At the ML-r²SCAN level, La3FeScS7 in Pc shows a θCW of -263 K.